Estimated by a model fitted to DFT

Q: What does ML-HSE give for S on O's site next to Sn on Ge's site in rutile GeO2 in P42/mnm?
A: The binding energy of the complex (S_O[2+] + Sn_Ge[0] ⇌ (S_O–Sn_Ge)[2+], energy released on pairing) is 0.04 eV.

Task: estimate the ML-predicted HSE result for Cd on Ga's site next to interstitial O in beta-Ga2O3 in C2/m.
Answer: binding energy of the complex (Cd_Ga[+] + O_i[+] ⇌ (Cd_Ga–O_i)[2+], energy released on pairing) 0.39 eV

Task: estimate the surrogate HSE result for a F-for-O substitution neighboring a K-for-La substitution in rhombohedral LaAlO3 in R-3c, no. 167.
Answer: binding energy of the complex (neutral defects, energy released on pairing) 5.28 eV

Task: estimate the ML-HSE result for interstitial C next to interstitial Co in 4H-SiC in P63mc.
Answer: binding energy of the complex (C_i[0] + Co_i[0] ⇌ (C_i–Co_i)[0], energy released on pairing) 2.3 eV

Q: What does ML-HSE give for a substitutional Al atom neighboring a substitutional F atom in C in Fd-3m, no. 227?
A: The binding energy of the complex (EF = Ev + Eg/2, energy released on pairing) is 4.7 eV.

Q: What does estimated HSE give for a Ca-for-Hf substitution neighboring a F-for-O substitution in ferroelectric orthorhombic HfO2?
A: The binding energy of the complex (Ca_Hf[2-] + F_O[-] ⇌ (Ca_Hf–F_O)[3-], energy released on pairing) is 0.32 eV.

Q: What does ML-predicted HSE give for a Li-for-Al substitution neighboring a native O interstitial in alpha-Al2O3 in R-3c, no. 167?
A: The binding energy of the complex (neutral defects, energy released on pairing) is 2.15 eV.

Q: What does ML-predicted HSE give for P on Zn's site next to a vacancy of Zn in wurtzite ZnO in P63mc?
A: The binding energy of the complex (P_Zn[3+] + V_Zn[2-] ⇌ (P_Zn–V_Zn)[+], energy released on pairing) is 3.13 eV.

Q: What does surrogate HSE give for Be on Si's site next to Hf on Si's site in alpha-quartz SiO2 in P3221?
A: The binding energy of the complex (Be_Si[0] + Hf_Si[0] ⇌ (Be_Si–Hf_Si)[0], energy released on pairing) is 1.21 eV.

Task: estimate the surrogate HSE result for a Mn-for-In substitution neighboring a S-for-As substitution in CuAu-type InGaAs2 (ordered alloy phase).
Answer: binding energy of the complex (n-type limit, EF = Ec, energy released on pairing) 0.54 eV

Task: estimate the surrogate HSE result for a Na-for-Ga substitution neighboring an Y-for-Ga substitution in GaN.
Answer: binding energy of the complex (Na_Ga[+] + Y_Ga[0] ⇌ (Na_Ga–Y_Ga)[+], energy released on pairing) 0.14 eV

Q: What does ML-HSE give for Bi on Si's site next to vanadium (V, which isn't a vacancy) on Si's site in diamond cubic Si in Fd-3m?
A: The binding energy of the complex (Bi_Si[+] + vanadium_Si[+] ⇌ (Bi_Si–vanadium_Si)[2+], energy released on pairing) is -0.05 eV.

Q: What does ML-estimated HSE give for Mo on In's site next to Zn on In's site in zinc-blende InP in F-43m?
A: The binding energy of the complex (neutral defects, energy released on pairing) is 1.42 eV.

Task: estimate the estimated HSE result for a Ge-for-Mo substitution neighboring a Na-for-Mo substitution in molybdenite (MoS2) in P63/mmc, no. 194.
Answer: binding energy of the complex (Ge_Mo[0] + Na_Mo[-] + h⁺ ⇌ (Ge_Mo–Na_Mo)[0], energy released on pairing) 0.86 eV

Q: What does ML-predicted HSE give for a Sr-for-Ga substitution neighboring interstitial F in InGaZnO4 in P2/m, no. 10 (ordered alloy phase)?
A: The binding energy of the complex (Sr_Ga[-] + F_i[-] ⇌ (Sr_Ga–F_i)[2-], energy released on pairing) is 0.32 eV.

Task: estimate the ML-HSE result for a S-for-N substitution neighboring a Sr-for-Si substitution in sinoite (Si2N2O).
Answer: binding energy of the complex (S_N[+] + Sr_Si[2-] ⇌ (S_N–Sr_Si)[-], energy released on pairing) 2.25 eV

Task: estimate the surrogate HSE result for a C-for-As substitution neighboring a Mg-for-Ga substitution in GaAs.
Answer: binding energy of the complex (C_As[-] + Mg_Ga[-] ⇌ (C_As–Mg_Ga)[2-], energy released on pairing) -0.15 eV

Q: What does ML-predicted HSE give for a Ta-for-W substitution neighboring a Te-for-Se substitution in 2H-WSe2?
A: The binding energy of the complex (neutral defects, energy released on pairing) is -0.06 eV.

Q: What does ML-estimated HSE give for a C-for-N substitution neighboring an In-for-Al substitution in AlN?
A: The binding energy of the complex (C_N[0] + In_Al[0] ⇌ (C_N–In_Al)[0], energy released on pairing) is 0.36 eV.

Task: estimate the surrogate HSE result for an As-for-Zn substitution neighboring a Re-for-Zn substitution in ZnSe.
Answer: binding energy of the complex (As_Zn[0] + Re_Zn[+] ⇌ (As_Zn–Re_Zn)[+], energy released on pairing) 0.38 eV

Q: What does surrogate HSE give for a Nb-for-W substitution neighboring a P-for-W substitution in 2H-WS2?
A: The binding energy of the complex (neutral defects, energy released on pairing) is 0.1 eV.

Task: estimate the ML-predicted HSE result for a Re-for-Hf substitution neighboring interstitial H in zircon-type HfSiO4.
Answer: binding energy of the complex (Re_Hf[2+] + H_i[+] ⇌ (Re_Hf–H_i)[3+], energy released on pairing) -0.82 eV

Task: estimate the ML-estimated HSE result for Ti on Si's site next to interstitial C in β-Si3N4 in P63/m.
Answer: binding energy of the complex (p-type limit, EF = Ev, energy released on pairing) 0.55 eV

Q: What does ML-estimated HSE give for an I-for-O substitution neighboring interstitial Ni in wurtzite BeO in P63mc, no. 186?
A: The binding energy of the complex (n-type limit, EF = Ec, energy released on pairing) is 0.6 eV.

Task: estimate the estimated HSE result for Al on Zr's site next to P on Zr's site in HfZrO4 in Pc (an ordered alloy).
Answer: binding energy of the complex (Al_Zr[-] + P_Zr[-] ⇌ (Al_Zr–P_Zr)[2-], energy released on pairing) 0.31 eV

Q: What does surrogate HSE give for a substitutional Ga atom neighboring interstitial O in Ge?
A: The binding energy of the complex (n-type limit, EF = Ec, energy released on pairing) is 0.12 eV.

Task: estimate the estimated HSE result for a C-for-O substitution neighboring a F-for-O substitution in cassiterite (SnO2).
Answer: binding energy of the complex (C_O[6+] + F_O[+] ⇌ (C_O–F_O)[7+], energy released on pairing) -1.66 eV

Task: estimate the surrogate HSE result for a Fe-for-Ti substitution neighboring a Ge-for-Ti substitution in anatase TiO2.
Answer: binding energy of the complex (Fe_Ti[0] + Ge_Ti[0] ⇌ (Fe_Ti–Ge_Ti)[0], energy released on pairing) 0.08 eV

Q: What does ML-HSE give for a Cu-for-In substitution neighboring a W-for-In substitution in cubic In2O3?
A: The binding energy of the complex (Cu_In[2-] + W_In[3+] ⇌ (Cu_In–W_In)[+], energy released on pairing) is 2.47 eV.

Q: What does ML-HSE give for an O-for-P substitution neighboring interstitial Fe in GaP?
A: The binding energy of the complex (O_P[+] + Fe_i[+] ⇌ (O_P–Fe_i)[2+], energy released on pairing) is -0.27 eV.

Task: estimate the ML-predicted HSE result for a Sr-for-Zr substitution neighboring interstitial K in m-ZrO2.
Answer: binding energy of the complex (neutral defects, energy released on pairing) 4.11 eV

Q: What does ML-HSE give for interstitial Fe neighboring interstitial H in ZnTe?
A: The binding energy of the complex (p-type limit, EF = Ev, energy released on pairing) is -0.32 eV.